Estimates for ideal, clean interfaces

ML-predicted r²SCAN+rVV10 predicts that Rb2O(111) [Fm-3m] deposited on Na2Se(111) [Fm-3m] has an ideal work of separation of 0.7 J/m^2.
ML-predicted r²SCAN+rVV10 gives Im-3m W(111) on Cmcm ScGe(001) an ideal work of separation of 3.62 J/m^2.
ML-predicted r²SCAN+rVV10 predicts that SiS2(100) [Ibam] deposited on ZnPdF6(01-12) [R-3] has an ideal work of separation of 0.2 J/m^2.
ML-predicted r²SCAN+rVV10 gives TaN(10-11) [P-62m] deposited on AgAlSe2(101) [I-42d] (remark: this method failed a lab check: work of separation) an ideal work of separation of 1.47 J/m^2.
ML-predicted r²SCAN+rVV10 predicts that Co2MnGe(110) [Fm-3m] deposited on Si(110) [Fd-3m] (remark: this method failed a lab check: work of separation) has an ideal work of separation of 3.49 J/m^2.
ML-predicted r²SCAN+rVV10 gives ZrSi(001) [Cmcm] deposited on Nb5Si3(101) [I4/mcm] an ideal work of separation of 4.21 J/m^2.
ML-predicted r²SCAN+rVV10 predicts that Co(10-10) [P63/mmc] deposited on ScPd3(100) [Pm-3m] has an ideal work of separation of 3.63 J/m^2.
ML-predicted r²SCAN+rVV10 predicts that Ba3SnO(100) [Pm-3m] deposited on IrO2(101) [P42/mnm] has an ideal work of separation of 2.46 J/m^2.